# Values estimated by a neural network for known or invented materials (not calculations)

We ran ML-r²SCAN on ErSi in Cmcm and found that its ρ(300 K) is 21.5 μΩ·cm.
When Lu2Zr2O7 in C2/m is calculated with ML-r²SCAN, the heat of formation is -3.69 eV per atom.
We ran ML-r²SCAN on LaRhMn3 in I4mm and found that its ρ(300 K) is 81 μΩ·cm.
When Ca7ZrAs3F27 in C2/c is calculated with ML-r²SCAN, the conduction-band effective mass is 10.9 m_0.
We ran ML-r²SCAN+U on CuMgNi2O4 in C2/m and found that its estimated electronic band gap is 1.30 eV.
We ran ML-HSE on a-SrAlSiOxNy (Sr:Al:Si = 41:33:26, O:N = 88:12) (remark: a learned potential made the glass) and found that its estimated Eg including tail states is 4.13 eV.
When Rb4Sr3As3HO10 in P21/c is calculated with ML-r²SCAN, the high-frequency dielectric constant ε∞ is 2.95.
When Mo3Ga/AlGaN2(000-1) is calculated with ML-r²SCAN, the energy per unit interface area is 1.91 J m⁻².
When the junction between Hg0.5625Zn0.4375S0.5Se0.5 and HgxZn1−xS (x = 0.5), (110) orientation, at the in-plane lattice constant of GaAs is calculated with ML-HSE06 with spin–orbit coupling (remark: this method failed a lab check), the band offset VBM(Hg0.5625Zn0.4375S0.5Se0.5) − VBM(Hg0.5Zn0.5S) is 0.44 eV.
When MnSbPO7 in R3 is calculated with ML-r²SCAN+U (remark: without LO-TO splitting), the top zone-centre optical mode is 1038 1/cm.
When P6/mmm SrPd5(10-10) on Fm-3m NaH(100) is calculated with ML-r²SCAN+rVV10 with HSE06 band edges (remark: this method failed a lab check), the Ec − EF at the interface is 2.27 eV.
When Zr2SiN4 in P21/c (at 300 K) is calculated with ML-r²SCAN, the kL (no isotope scattering) is 5.1 W m-1 K-1.